Estimates, from a fitted model

For each compound: ML-estimated atomic volume [Å³]; ML-estimated point of fusion [K]; ML-estimated bulk modulus [gigapascals]; ML-estimated enthalpy of formation [eV atom⁻¹]; ML-estimated characteristic Debye temperature [kelvin]
I9 K3 Sb2 | 43.7 772 12.6 -0.88 119
WSO4 (Cmmm) | 14.27 797 36.8 -1.64 276
Ti0.06Fe0.94 | 12.12 1582 158 -0.03 460
Na0.94K0.06AlO2 | 12.57 1739 82 -2.94 576
Eu1 La7 O12 | 17.19 2404 116 -3.73 356
B6 Nd1 Ni12 | 10.24 1676 199 -0.37 494
Ca3Mn2Ge3Te12 | 30.8 1013 29.4 -0.70 173
Co2 Ge1 In1 S6 Tl1 | 22.0 1165 36.3 -0.56 235
Li1 O6 Sr3 Ta1 (R-3c, #167) | 13.99 2115 95 -3.11 386
As4 H8 Hg4 O21 Tb2 | 12.11 917 69 -1.48 272
Sc2Si4Ru2.99Cu0.01 | 14.71 1998 177 -0.88 469
Ba7Fe6Al2O19 | 14.78 1801 115 -2.60 386
Br2 Cr1 H5 O6 Tb2 | 12.39 1063 54 -2.12 325
As3 Ca1 Li1 O9 (P-1, #2) | 12.35 1192 76 -1.94 436
La1 Sn2 (Cmmm, #65) | 28.5 1453 55 -0.72 220
HgY2S4 | 24.7 1672 73 -1.77 229
As0.9Sb0.1SeCl3F6 | 19.82 309 10.0 -1.49 160
NaAs2F11 | 13.90 372 13.0 -2.38 212
H7C8S3Br3N2 | 14.24 472 10.1 0.03 199
Al3 Fe1 O6 | 9.31 1934 217 -3.00 819
Br2 Hf6 N8 Se3 Sr4 | 19.00 2082 91 -1.89 291
Sr6BiGa(BO3)6 | 12.58 1539 87 -2.86 414
Ba5 Cr3 F1 O12 (P2_1, #4) | 16.91 1732 65 -2.81 304
TlH3C3SN2O3 | 12.64 510 15.5 -0.53 214
Gd3ScS6 | 21.8 1800 81 -2.31 294
Bi4 Ho2 Ni1 O10 | 14.50 1498 87 -2.01 291
Al1 Mg1 | 19.65 885 52 -0.03 407
B1 Br22 K3 Li4 Si3 | 30.2 522 12.0 -1.34 136
Ca5 Se13 Ti4 | 23.6 1341 55 -1.63 246
CsAl6O3N2H4Cu3 | 12.78 1280 80 -1.25 433
Ag2 K2 S5 Te1 | 25.9 753 22.6 -0.54 184
B1 Gd1 S3 | 19.45 1431 67 -1.45 305